Surrogate-model predictions

ML-estimated r2SCAN+rVV10 predicts that tetragonal CuMnAs(100) on top of cubic MgS(100) (remark: this method failed a lab check: work of separation) has an ideal work of separation of 0.62 J m-2. ML-estimated r2SCAN+rVV10 gives Ca(111) deposited on Ta-terminated tungsten carbide-structured TaN(0001) (remark: this method has passed no lab check, and failed one on pairs that react) an ideal work of separation of 2.64 J m-2. ML-estimated r2SCAN+rVV10 gives hexagonal Zn(10-10) on top of cubic CoSi(111) an ideal work of separation of 2.84 J m-2. ML-estimated r2SCAN+rVV10 predicts that CuPd(110) deposited on AlN(10−10) (remark: this method failed its lab check) has an ideal work of separation of 2.47 J m-2. ML-estimated r2SCAN+rVV10 gives cubic GaP(111)A on top of cubic Li₂S(111) an ideal work of separation of 0.89 J m-2. ML-estimated r2SCAN+rVV10 predicts that orthorhombic AuSn₄(010) on top of orthorhombic V₂B₃(010) has an ideal work of separation of 3.09 J m-2. ML-estimated r2SCAN+rVV10 predicts that Pm-3m NiAl(110) on Fm-3m CoO(100) (remark: this method failed a lab check: work of separation) has an ideal work of separation of 1.41 J m-2. ML-estimated r2SCAN+rVV10 gives P4/mmm CoPt(100) on Fm-3m HfB12(110) an ideal work of separation of 4.88 J m-2. ML-estimated r2SCAN+rVV10 predicts that Fm-3m Ag(110) on I41/a BaWO4(101) (remark: this method failed a lab check: work of separation) has an ideal work of separation of 0.5 J m-2. ML-estimated r2SCAN+rVV10 gives inverse perovskite Ti₃InN(100) on top of cubic LaSb(100) an ideal work of separation of 1.49 J m-2. ML-estimated r2SCAN+rVV10 gives Zn(0001) deposited on BaF₂(110) (remark: this method failed a lab check: a work of adhesion's change between two substrates) an ideal work of separation of 0.41 J m-2. ML-estimated r2SCAN+rVV10 predicts that Fm-3m Ag(100) on P63/mmc Hf3Al3C5(0001) has an ideal work of separation of 2.66 J m-2. ML-estimated r2SCAN+rVV10 predicts that I4/mcm CuAl2(101) on P4/mmm TiAl(110) has an ideal work of separation of 2.75 J m-2. ML-estimated r2SCAN+rVV10 predicts that CsCl-type VTc(110) on top of cuprite Cu₂O(110) (remark: this method failed a lab check: work of separation) has an ideal work of separation of 2.91 J m-2. ML-estimated r2SCAN+rVV10 gives tetragonal TaAs(001) on top of cubic SiC₂N₄(100) (remark: this method failed a lab check: work of separation) an ideal work of separation of 2.63 J m-2. ML-estimated r2SCAN+rVV10 predicts that cubic ZnS(110) on top of tetragonal InPS₄(100) has an ideal work of separation of 0.31 J m-2. ML-estimated r2SCAN+rVV10 predicts that orthorhombic IrSi(101) on top of hexagonal ScB₂(10-11) has an ideal work of separation of 3.44 J m-2. ML-estimated r2SCAN+rVV10 gives tetragonal NbAs(103) on top of hexagonal close-packed Os(10-11) an ideal work of separation of 3.87 J m-2. ML-estimated r2SCAN+rVV10 gives P6/mmm YCo5(10-10) on P42/mnm MoO2(100) an ideal work of separation of 2.44 J m-2. ML-estimated r2SCAN+rVV10 predicts that cubic CoSi(110) on top of trigonal Ag₂F(10-10) has an ideal work of separation of 1.91 J m-2. ML-estimated r2SCAN+rVV10 predicts that B2 TmTl(111) on top of trigonal Rb₂PtC₂(11-20) (remark: this method failed a lab check: work of separation) has an ideal work of separation of 1.41 J m-2. ML-estimated r2SCAN+rVV10 gives Im-3m Na(110) on Pnnm Zr2Se(100) an ideal work of separation of 0.86 J m-2. ML-estimated r2SCAN+rVV10 predicts that tetragonal CuInS₂(110) on top of cubic IrP₃(110) has an ideal work of separation of 1.49 J m-2. ML-estimated r2SCAN+rVV10 gives rhombohedral YI₃(0001) on top of cubic PbF₂(111) an ideal work of separation of 0.28 J m-2.